Rough figures, taken from calculations and perturbed at random.

In approximate HSE06, the E_c − ε(+2/-1) associated with V(O)-V(Y) in cubic Y2O3 (remark: the host may rearrange around v_O–v_Y(+2)) is 4.78 eV.
System: PtTeSe on SiH; functional: approximate r2SCAN+rVV10 with HSE06 band edges; conduction band step from the bottom layer to the top layer: about -1.6 eV.
The work per unit area to separate the interface into two free surfaces that approximate r2SCAN+rVV10 assigns to Fd-3m Bi2Sn2O7(110) on Fd-3m Gd2Ti2O7(110) is 1.75 J/m^2.
Evaluating the energy with respect to the main interfacial site when replacing Si in the first atomic layer of silicon for a substitutional Tl impurity (Ge or Si site) at the Si0.75Ge0.25-on-Si(110) interface (1.19×10¹⁴ per cm²) (remark: the alloy is an ordered stand-in) with approximate r2SCAN gives -0.01 eV.
Applied to Y(Hf)-Y(Hf) in ferroelectric orthorhombic HfO2, approximate PBE0 gives the ε(0/-2) − E_v as about 1.47 eV.
The short answer is that the approximate r2SCAN highest transition-state energy among solute hops for the Ge–vacancy pair moving on the Al sublattice in θ-Al2O3 (q=-2) is 3.8 eV.
Approximate r2SCAN predicts the migration barrier within the (0 0 1) plane for Cl diffusing interstitially in wurtzite GaN (q=-1) to be about 1.66 eV.
Checked the approximate r2SCAN metastable ε(+1/0) − E_v for F(O)-Sr(Zr) in baddeleyite (ZrO2) (remark: the host may rearrange around F_O–Sr_Zr(+1)) and got about 0.23 eV.
Within approximate r2SCAN, the association energy for (Ca(Hf)-Sc(Hf))[-1] from Ca(Hf)[0] + Sc(Hf)[-1] (positive means attraction) for Ca on Hf's site next to Sc on Hf's site in monoclinic HfO2 (P21/c) (remark: the host may rearrange around Ca_Hf–Sc_Hf(-1); the host may rearrange around Ca_Hf(0)) comes to 0.4 eV.
